Estimates for ideal, clean interfaces

## Fd-3m Si(111) on I4/mmm Sr2TiO4(001)
estimated r2SCAN+rVV10 results
W_sep: 1.52 J m-2